Neural-network predictions for known or invented materials

monoclinic ordered Al<sub>0.5</sub>In<sub>0.5</sub>Mo<sub>0.5</sub>W<sub>0.5</sub>Se<sub>2</sub> (Pm, monoclinic) by ML-r2SCAN → phonon-limited resistivity at 300 K 106 μΩ cm
Ti3Ge3As3Pd2Pt (C2) by ML-r2SCAN → phonon-limited resistivity at 300 K 88 μΩ cm
ErHg2Cd (Fm-3m) by ML-r2SCAN → phonon-limited resistivity at 300 K 13.0 μΩ cm
V18Co7Ge3Ir3Au3 (Cmm2) by ML-r2SCAN → phonon-limited resistivity at 300 K 116 μΩ cm
Bi3CuO6 (Cmc21) by ML-r2SCAN → phonon-limited resistivity at 300 K 114 μΩ cm
orthorhombic Sc<sub>3</sub>VN<sub>4</sub> (Cmmm, orthorhombic) by ML-PBEsol → phonon-limited resistivity at 300 K 48 μΩ cm
tetragonal Ba<sub>2</sub>SiMo<sub>9</sub>Pd<sub>5</sub>Au<sub>5</sub> (I4/mmm, tetragonal) by ML-r2SCAN → phonon-limited resistivity at 300 K 49 μΩ cm
MnZn7 (Fm-3m) by ML-PBEsol → phonon-limited resistivity at 300 K 13.6 μΩ cm
cubic Sc<sub>6</sub>In<sub>2</sub>N (Fm-3m, cubic) by ML-r2SCAN → phonon-limited resistivity at 300 K 64 μΩ cm
Sc2Pd2In (P-6m2) by ML-r2SCAN → phonon-limited resistivity at 300 K 36.2 μΩ cm
monoclinic W<sub>2</sub>Ni<sub>8</sub>Pt (C2/m, monoclinic) by ML-r2SCAN → phonon-limited resistivity at 300 K 38.2 μΩ cm
orthorhombic YGaSr (Cmcm, orthorhombic) by ML-r2SCAN → phonon-limited resistivity at 300 K 71 μΩ cm
Ho2MgSi2 (P4/mbm) by ML-r2SCAN → phonon-limited resistivity at 300 K 30.6 μΩ cm
hexagonal AlLa<sub>2</sub>Sn<sub>6</sub> (P6/mmm, hexagonal) by ML-r2SCAN → phonon-limited resistivity at 300 K 37.9 μΩ cm
CrB4 (Pnnm) by ML-r2SCAN → phonon-limited resistivity at 300 K 15.3 μΩ cm
cubic ScPd<sub>2</sub>Sn (Fm-3m, cubic) by ML-PBEsol with spin–orbit coupling → phonon-limited resistivity at 300 K 51 μΩ cm
cubic LaZn<sub>2</sub> (Fd-3m, cubic) by ML-PBEsol → phonon-limited resistivity at 300 K 60 μΩ cm
CaYCu2 (Amm2) by ML-r2SCAN → phonon-limited resistivity at 300 K 26.2 μΩ cm
Cu3Au-type HfRh<sub>3</sub> by ML-PBEsol with spin–orbit coupling → phonon-limited resistivity at 300 K 11.4 μΩ cm
triclinic Sr<sub>12</sub>Ca<sub>2</sub>Al<sub>2</sub>Ge<sub>15</sub>P<sub>15</sub>Pd<sub>8</sub> (P1, triclinic) by ML-PBEsol → phonon-limited resistivity at 300 K 83 μΩ cm
tetragonal Y<sub>4</sub>Te<sub>5</sub> (I4/m, tetragonal) by ML-r2SCAN → phonon-limited resistivity at 300 K 40.4 μΩ cm
tetragonal AgPd<sub>5</sub>P (P4/mmm, tetragonal) by ML-r2SCAN → phonon-limited resistivity at 300 K 9.2 μΩ cm
monoclinic FePdPt (C2/m, monoclinic) by ML-r2SCAN → phonon-limited resistivity at 300 K 6.3 μΩ cm
tetragonal Nb<sub>28</sub>Zn<sub>7</sub>Ni<sub>10</sub>Sn (P4/mcc, tetragonal) by ML-r2SCAN → phonon-limited resistivity at 300 K 143 μΩ cm
Ba7Sr4YZn12 (R-3m) by ML-r2SCAN → phonon-limited resistivity at 300 K 69 μΩ cm
hexagonal Y<sub>5</sub>SnSe<sub>4</sub>S<sub>2</sub> (P-6m2, hexagonal) by ML-r2SCAN → phonon-limited resistivity at 300 K 54 μΩ cm
orthorhombic Au<sub>5</sub>CdAl<sub>2</sub> (Immm, orthorhombic) by ML-r2SCAN → phonon-limited resistivity at 300 K 12.6 μΩ cm
orthorhombic Sr<sub>3</sub>YCr<sub>8</sub>Si<sub>2</sub>N<sub>6</sub> (Cmm2, orthorhombic) by ML-PBEsol → phonon-limited resistivity at 300 K 84 μΩ cm
tetragonal BaCu<sub>9</sub>Al<sub>4</sub> (I4/mcm, tetragonal) by ML-r2SCAN → phonon-limited resistivity at 300 K 22.7 μΩ cm
rhombohedral Rh<sub>2</sub>BP (R3m, rhombohedral) by ML-PBEsol → phonon-limited resistivity at 300 K 23.6 μΩ cm
orthorhombic Zr<sub>10</sub>Co<sub>6</sub>Ge (Pmc2<sub>1</sub>, orthorhombic) by ML-r2SCAN → phonon-limited resistivity at 300 K 199 μΩ cm
hexagonal YbFe<sub>9</sub>Si<sub>5</sub> (P6<sub>3</sub>/mmc, hexagonal) by ML-r2SCAN → phonon-limited resistivity at 300 K 77 μΩ cm